Machine-learning estimates, not calculations

According to estimated r2SCAN+rVV10, P-3m1 Ta2C(0001) on Fm-3m LaH2(111) has a work of separation of 2.37 J/m^2.